compound	functional	remark	result
In0.125Ga0.875As0.1875Sb0.8125/In0.1875Al0.3125Ga0.5As interface grown on InAs(001)	ML-HSE06+SOC	this method failed a lab check	VBO (In0.125Ga0.875As0.1875Sb0.8125 relative to In0.1875Al0.3125Ga0.5As) 0.42 eV
Ga0.5In0.5P/In0.875Al0.125P interface grown on GaSb(001)	ML-HSE06+SOC	this method failed a lab check	VBO (In0.5Ga0.5P relative to Al0.125In0.875P) 0.21 eV
GaAs0.375Sb0.625/In0.0625Al0.9375As on In0.125Al0.0625Ga0.8125As(001)	ML-HSE06+SOC	this method failed a lab check	VBO (GaAs0.375Sb0.625 relative to In0.0625Al0.9375As) 1.29 eV
Ga0.4375In0.5625As/AlAs interface grown on InP(001)	ML-HSE06+SOC	this method failed a lab check	VBO (In0.5625Ga0.4375As relative to AlAs) 0.41 eV
Cd0.625Zn0.375Se/Hg0.1875Cd0.125Mg0.6875Se interface grown on Zn0.125Cd0.875Se(001)	ML-HSE06+SOC	this method failed a lab check	VBO (Zn0.375Cd0.625Se relative to Hg0.1875Cd0.125Mg0.6875Se) 0.37 eV
InP0.25As0.75/ZnTe0.3125S0.6875 interface grown on InAs(110)	ML-HSE06+SOC	this method failed a lab check	VBO (InAs0.75P0.25 relative to ZnS0.6875Te0.3125) 0.15 eV
In0.75Ga0.25As0.8125Sb0.1875/In0.75Al0.25As0.8125Sb0.1875 interface grown on In0.75Al0.25As(001)	ML-HSE06+SOC	this method failed a lab check	VBO (In0.75Ga0.25As0.8125Sb0.1875 relative to In0.75Al0.25As0.8125Sb0.1875) 0.11 eV
InAs/ZnTe0.5S0.5 interface grown on InP(001)	ML-HSE06+SOC	this method failed a lab check	VBO (InAs relative to ZnS0.5Te0.5) 0.53 eV
MgTe/Hg0.0625Cd0.9375Te on CdTe(001)	ML-HSE06+SOC	this method failed a lab check	VBO (MgTe relative to Hg0.0625Cd0.9375Te) -0.70 eV
In0.75Ga0.25As0.75Sb0.25/In0.875Ga0.125As0.6875Sb0.3125 interface grown on InP0.9375Sb0.0625(001)	ML-HSE06+SOC	this method failed a lab check	VBO (In0.75Ga0.25As0.75Sb0.25 relative to In0.875Ga0.125As0.6875Sb0.3125) -0.11 eV
GaSb0.4375As0.5625/Ge interface grown on In0.125Ga0.875As(001)	ML-HSE06+SOC	this method failed a lab check	VBO (GaAs0.5625Sb0.4375 relative to Ge) -0.06 eV
In0.6875Ga0.3125As0.5625Sb0.4375/Mg0.5Zn0.5Se interface grown on InAs(001)	ML-HSE06+SOC	this method failed a lab check	VBO (In0.6875Ga0.3125As0.5625Sb0.4375 relative to Zn0.5Mg0.5Se) 1.49 eV
Ga0.8125Al0.1875As/AlP0.125As0.875 interface grown on AlAs0.9375Sb0.0625(001)	ML-HSE06+SOC	this method failed a lab check	VBO (Al0.1875Ga0.8125As relative to AlAs0.875P0.125) 0.52 eV
InAs/In0.8125Ga0.1875As0.875Sb0.125 interface grown on InAs(001)	ML-HSE06+SOC	this method failed a lab check	VBO (InAs relative to In0.8125Ga0.1875As0.875Sb0.125) -0.14 eV
Ga0.75In0.25As/ZnSe0.8125S0.1875 interface grown on GaAs(110)	ML-HSE06+SOC	this method failed a lab check	VBO (In0.25Ga0.75As relative to ZnS0.1875Se0.8125) 1.15 eV
Mg0.125Zn0.875S/Zn0.5625Mg0.4375S0.1875Se0.8125 interface grown on GaAs(110)	ML-HSE06+SOC	this method failed a lab check	VBO (Zn0.875Mg0.125S relative to Zn0.5625Mg0.4375S0.1875Se0.8125) -0.21 eV